{"formula": "Cs1 P1 S4 Sn1", "sg": "Pnma, orthorhombic", "xc": "ML-HSE06 hybrid DFT", "electronic dielectric constant": 4.9}